* C22H32CoN12O10 (P-1): ML-r2SCAN+rVV10 shifted to the HSE06 gap ideal solar conversion efficiency of a 0.5 micron thick PV cell without phonon-assisted absorption 0.0 %
* Na6AtCl5 (C2/m): ML-r2SCAN shifted to the HSE06 gap+SOC ideal solar conversion efficiency of a 0.5 micron thick PV cell without phonon-assisted absorption 0.1 %
* MnH2I2 (C2/m): ML-r2SCAN+U+rVV10 shifted to the HSE06 gap ideal solar conversion efficiency of a 0.5 micron thick PV cell without phonon-assisted absorption 0.0 %
* Y4AgAsS8 (R3m): ML-r2SCAN+rVV10 shifted to the HSE06 gap ideal solar conversion efficiency of a 0.5 micron thick PV cell without phonon-assisted absorption 4.9 %